Estimated by a model fitted to DFT

Calculations on H at an interstitial site and the Nb_Zn substitutional defect on neighbouring sites in zincite (ZnO) with ML-predicted HSE06 (remark: shallow levels aren't counted) yield a +3/+2 thermodynamic level below the CBM of 1.01 eV.
With ML-estimated HSE06, we obtain for the nearest-neighbour pair of the N interstitial and a single F interstitial in zinc-blende AlAs in F-43m (remark: shallow levels aren't counted) an energy of the 0/-1 transition below the conduction band bottom of 0.88 eV.
Calculations on C on the Si sublattice and Nb occupying one Si site side by side in α-quartz SiO2 in P3221 with ML-estimated HSE06 (remark: shallow levels aren't counted) yield a depth of the 0/-1 level below the CBM of 2.18 eV.
With surrogate HSE06, we obtain for the nearest-neighbour configuration of O occupying one C site and F at a site normally held by C in 4H-SiC (remark: shallow levels aren't counted) an energy of the +2/+1 transition below the conduction band bottom of 1.58 eV.
With surrogate HSE06, we obtain for Zn on Si's site next to a vacancy of Si in SiGe, ordered as zinc blende (the real alloy is random) (remark: shallow levels aren't counted) a depth of the -2/-3 level below the CBM of 0.18 eV.
With surrogate HSE06, we obtain for F occupying one C site with Ga at a site normally held by C as its nearest neighbour in cubic diamond (C) (remark: shallow levels aren't counted) a ε(+1/0) measured down from the conduction band edge of 3.4 eV.
With estimated HSE06, we obtain for interstitial F paired with a P atom at an interstitial site in ZB InP (remark: shallow levels aren't counted) a depth of the +2/+1 level below the CBM of 0.85 eV.
With ML-HSE06, we obtain for As on O's site next to Mg on Al's site in α-Al2O3 (remark: shallow levels aren't counted) an energy of the +3/+2 transition below the conduction band bottom of 6.71 eV.
Calculations on the nearest-neighbour configuration of Fe on the Zr sublattice and the Fe_i defect in Hf0.5Zr0.5O2 in hafnia's polar orthorhombic form, with Hf and Zr in alternate (001) planes with estimated HSE06 (remark: shallow levels aren't counted) yield a CBM-referenced depth of ε(-3/-4) of 0.14 eV.
Calculations on a C atom at an interstitial site beside Zr on the Ga site in zinc-blende GaAs in F-43m with estimated HSE06 (remark: shallow levels aren't counted) yield a charge transition level (0/-1) below the conduction band minimum of 0.1 eV.
Calculations on the H_i defect and Re at a site normally held by Ga on neighbouring sites in β-Ga2O3 with estimated HSE06 (remark: shallow levels aren't counted) yield a charge transition level (+2/+1) below the conduction band minimum of 1.12 eV.
With ML-predicted HSE06, we obtain for the nearest-neighbour pair of interstitial H and substitutional Si on the Sn site in rutile SnO2 in P42/mnm (remark: shallow levels aren't counted) a transition level below conduction band (+2/+1) of 2.83 eV.
Calculations on the Li_Ge-Ta_Ge pair in rutile GeO2 in P42/mnm with surrogate HSE06 (remark: shallow levels aren't counted) yield an energy of the 0/-1 transition below the conduction band bottom of 2.72 eV.
With surrogate HSE06, we obtain for the Li_Al-V_Al pair in wurtzite AlN in P63mc (remark: shallow levels aren't counted) a transition level below conduction band (-1/-2) of 3.33 eV.
Calculations on one P atom in place of a host O atom adjacent to a single In atom replacing Ti in rutile TiO2 in P42/mnm with ML-HSE06 (remark: shallow levels aren't counted) yield a CBM-referenced depth of ε(+6/+4) of 2.01 eV.
With ML-HSE06, we obtain for the nearest-neighbour configuration of the Fe-on-Hf substitution and a single N atom replacing O in monoclinic HfO2 (remark: shallow levels aren't counted) a depth of the -1/-2 level below the CBM of 3.38 eV.
Calculations on a Fe interstitial next to a Na atom at an interstitial site in diamond cubic Si with ML-estimated HSE06 (remark: shallow levels aren't counted) yield a +2/+1 thermodynamic level below the CBM of 0.81 eV.
Calculations on the nearest-neighbour configuration of Nb on the Zr sublattice and W occupying one Zr site in monoclinic ZrO2 with surrogate HSE06 (remark: shallow levels aren't counted) yield a CBM-referenced depth of ε(+3/+2) of 2.36 eV.
Calculations on the Si_O-Ti_In pair in InGaZnO4 in P2/m (an ordered alloy) with ML-predicted HSE06 (remark: shallow levels aren't counted) yield a transition level below conduction band (0/-1) of 0.74 eV.
With ML-HSE06, we obtain for a complex of Ba on the La site and an O vacancy in hexagonal La2O3 (remark: shallow levels aren't counted) a transition level below conduction band (0/-1) of 0.93 eV.
With ML-predicted HSE06, we obtain for Be at a site normally held by Si and one Li atom in place of a host Si atom side by side in beta-Si3N4 in P63/m (remark: shallow levels aren't counted) a depth of the -3/-4 level below the CBM of 2.95 eV.
Calculations on B on Si's site next to Cu on Hf's site in HfSiO4 in I41/amd with surrogate HSE06 (remark: shallow levels aren't counted) yield an energy of the +1/0 transition below the conduction band bottom of 6.7 eV.
With ML-predicted HSE06, we obtain for a Li_i interstitial beside interstitial chromium in alpha-Ge (remark: shallow levels aren't counted) a distance of the +2/+1 level below the conduction band of 0.42 eV.